Estimated by a model fitted to DFT

{"compound": "NbN(100) [Fm-3m]/ZnAl2S4(100) [Fd-3m]", "method": "ML-r²SCAN+rVV10", "remark": "this method failed a lab check: work of separation", "W_sep [J/m^2]": 0.96}
{"compound": "TiSi2(001) [Cmcm]/CaZn2P2(0001) [P-3m1]", "method": "ML-r²SCAN+rVV10", "remark": "this method failed a lab check: work of separation", "W_sep [J/m^2]": 1.32}
{"compound": "P63/mmc Ti3AlC2(0001) on Fd-3m LuRh2(100)", "method": "ML-r²SCAN+rVV10", "W_sep [J/m^2]": 4.27}
{"compound": "Ir3Ge7(110) [Im-3m]/Mo5Ge3(110) [I4/mcm]", "method": "ML-r²SCAN+rVV10", "W_sep [J/m^2]": 3.25}
{"compound": "I41/amd Zr9S2(001) on Fm-3m TiN(100)", "method": "ML-r²SCAN+rVV10", "W_sep [J/m^2]": 2.79}
{"compound": "Sb(01-15) [R-3m]/NbPd3(101) [I4/mmm]", "method": "ML-r²SCAN+rVV10", "W_sep [J/m^2]": 2.9}
{"compound": "Ti(10-11) [P6_3/mmc]/YIr2(110) [Fd-3m]", "method": "ML-r²SCAN+rVV10", "W_sep [J/m^2]": 5.35}
{"compound": "Ni(111) bonded to FeSi-structured CoSi(001)", "method": "ML-r²SCAN+rVV10", "remark": "this method has passed no lab check, and failed one on pairs that react", "W_sep [J/m^2]": 3.96}
{"compound": "Ca(111) bonded to CrB-structured TaB(101)", "method": "ML-r²SCAN+rVV10", "remark": "this method has passed no lab check, and failed one on pairs that react", "W_sep [J/m^2]": 2.3}
{"compound": "Cu3Au(111) bonded to In2O3(0001) (corundum type)", "method": "ML-r²SCAN+rVV10", "remark": "this method failed a lab check: a work of adhesion's change between two substrates", "W_sep [J/m^2]": 2.22}
{"compound": "P4/mmm FePt(101) on I4/m Ti5Te4(100)", "method": "ML-r²SCAN+rVV10", "W_sep [J/m^2]": 1.31}
{"compound": "LaMg(110) [Pm-3m]/NbN(10-10) [P-6m2]", "method": "ML-r²SCAN+rVV10", "W_sep [J/m^2]": 2.69}
{"compound": "NbAs(101) [I4_1md]/Pt(100) [Fm-3m]", "method": "ML-r²SCAN+rVV10", "W_sep [J/m^2]": 4.34}
{"compound": "I4/m Ta4N5(100) on P6/mmm NbB2(10-11)", "method": "ML-r²SCAN+rVV10", "W_sep [J/m^2]": 2.2}
{"compound": "Zn(0001) [P6_3/mmc]/CdTe(100) [F-43m]", "method": "ML-r²SCAN+rVV10", "remark": "this method failed a lab check: work of separation", "W_sep [J/m^2]": 0.57}
{"compound": "Cs2PtCl6(100) [Fm-3m]/Y3TaO7(010) [C222_1]", "method": "ML-r²SCAN+rVV10", "W_sep [J/m^2]": 0.56}
{"compound": "P4/nmm PbClF(001) on P4/nmm PrOI(001)", "method": "ML-r²SCAN+rVV10", "W_sep [J/m^2]": 0.34}
{"compound": "Ni3Sn4(100) [C2/m]/CuGaS2(101) [I-42d]", "method": "ML-r²SCAN+rVV10", "remark": "this method failed a lab check: work of separation", "W_sep [J/m^2]": 1.48}
{"compound": "AlPO4(10-10) [P3_121]/CdAs2(110) [I4_122]", "method": "ML-r²SCAN+rVV10", "W_sep [J/m^2]": 0.64}
{"compound": "Co(0001) on Si-ended Mo3Si(110) (A15 structure)", "method": "ML-r²SCAN+rVV10", "remark": "this method has passed no lab check, and failed one on pairs that react", "W_sep [J/m^2]": 3.93}
{"compound": "I4/mcm Co2B(211) on P63/mmc Cr2AlC(0001)", "method": "ML-r²SCAN+rVV10", "W_sep [J/m^2]": 5.51}
{"compound": "Zr5Si3(0001) [P6_3/mcm]/Zn3Mo2O9(001) [P2_1/m]", "method": "ML-r²SCAN+rVV10", "remark": "this method failed a lab check: work of separation", "W_sep [J/m^2]": 3.3}
{"compound": "Pm-3m TiRu(110) on P3221 SiO2(10-10)", "method": "ML-r²SCAN+rVV10", "remark": "this method failed a lab check: work of separation", "W_sep [J/m^2]": 3.33}
{"compound": "RuB2(110) [Pmmn]/Cr5B3(101) [I4/mcm]", "method": "ML-r²SCAN+rVV10", "W_sep [J/m^2]": 4.65}